Learned estimates of DFT results for real and hypothetical materials.

1. AlAsSb (Sb fraction 0.375)/In0.1875Al0.8125As0.125Sb0.875 heterostructure grown on GaAs(001): ML-HSE06+SOC (remark: this method failed a lab check) hole barrier from the first layer into the second -0.65 eV
2. tetragonal Ba2Ag2NiO2Se2 (I4/mmm), neutral Ni vacancy, in the nickel-rich limit: ML-r²SCAN formation energy 1.50 eV
3. LiFeSn4 (I4/mcm), (112) surface: ML-r2SCAN+rVV10 work function 3.99 eV
4. (10-10) hexagonal Pt2Ni surface (P63/mmc): ML-RPBE adsorption energy of H by RPBE -0.38 eV